Surrogate-model predictions

Q: What does ML-predicted HSE06 give for a single Se atom replacing O next to Nb substituting for Zr in monoclinic ZrO2?
A: The binding energy (positive if they attract) (Nb_Zr(0) + Se_O(0) → Nb_Zr–Se_O(0)) is 0.34 eV.

Task: estimate the estimated HSE06 result for a complex of As at a Sn site and a Na_i interstitial in rutile SnO2.
Answer: pair binding energy (As_Sn(+1) + Na_i(+1) → As_Sn–Na_i(+2)) -0.17 eV

Task: estimate the estimated HSE06 result for Hf substituting for Si paired with a Be_i interstitial in sinoite (Si2N2O) (remark: shallow levels aren't counted).
Answer: distance of the 0/-2 level below the conduction band 0.65 eV

Q: What does surrogate HSE06 give for a single Pt atom replacing Ge adjacent to the F interstitial in germanium (remark: shallow levels aren't counted)?
A: The ε(0/-1) above the valence band maximum is 0.18 eV.

Q: What does surrogate HSE06 give for substitutional Hf on the Ga sublattice next to a C_i interstitial in zinc-blende GaSb?
A: The binding energy with pair and constituents neutral is 0.57 eV.

Q: What does ML-estimated HSE06 give for H(i)^-1 in quartz-type GeO2?
A: The energy barrier for diffusion (excluding formation) is 0.59 eV.

Q: What does ML-estimated HSE06 give for substitutional P on the Si site next to a single Au atom replacing Si in 4H-SiC?
A: The binding energy (positive if they attract) (Au_Si(-3) + P_Si(+1) → Au_Si–P_Si(-2)) is 1.37 eV.

Task: estimate the ML-estimated HSE06 result for interstitial vanadium complexed with a substitutional selenium impurity in Si (remark: shallow levels aren't counted).
Answer: (2+/1+) double donor level above the valence band 0.12 eV

Q: What does ML-estimated HSE06 give for Be at an interstitial site paired with the Al-on-Ti substitution at nearest-neighbour distance in anatase TiO2 (remark: shallow levels aren't counted)?
A: The transition level above valence band (+2/+1) is 0.54 eV.

Q: What does estimated HSE06 give for the Nb_Hf-Ti_Hf complex in monoclinic HfO2?
A: The binding energy (positive if they attract) (Nb_Hf(+1) + Ti_Hf(-1) → Nb_Hf–Ti_Hf(0)) is 0.34 eV.

Q: What does ML-estimated HSE06 give for the 1NN complex of the H interstitial with interstitial K in cubic BAs (F-43m) (remark: shallow levels aren't counted)?
A: The energy of the +2/+1 transition above the valence band top is 0.17 eV.

Q: What does ML-estimated HSE06 give for S atom at an interstitial site with charge -2 in CaF2 (fluorite-type)?
A: The hopping barrier for long-range diffusion is 1.01 eV.